According to ML-r²SCAN+rVV10 with HSE06 band edges, BaWO4(101) covered by TiN(001) has an electron barrier of 1.13 eV. According to ML-r²SCAN+rVV10 with HSE06 band edges, MgF2(100) covered by CuZn(110) has an electron barrier of 2.70 eV. At the ML-r²SCAN+rVV10 with HSE06 band edges level, Re(0001) on Ti-ended CaTiO3(010) (orthorhombic perovskite structure) shows an electron barrier of 0.46 eV. At the ML-r²SCAN+rVV10 with HSE06 band edges level, PbWO4(001) covered by Rh(111) shows an electron barrier of 1.84 eV. At the ML-r²SCAN+rVV10 with HSE06 band edges level, ZnTiO3(10−14) covered by In(101) shows an electron barrier of 0.98 eV. According to ML-r²SCAN+rVV10 with HSE06 band edges, Hf-terminated SrHfO3(010) covered by Sb(0001) has an electron barrier of 3.36 eV. At the ML-r²SCAN+rVV10 with HSE06 band edges level, TeO2(101) covered by Li(110) shows an electron barrier of 1.24 eV. According to ML-r²SCAN+rVV10 with HSE06 band edges, Na2O(110) covered by Pt(111) has an electron barrier of 1.41 eV.